Learned estimates of DFT results (not simulated directly):

Within ML-r²SCAN, InLiB4C4 (P-1) is found to have an E_f of -0.11 eV per atom.
Within ML-r²SCAN, SbTe12As3Pt16 (P4mm) is found to have an E_f of -0.30 eV per atom.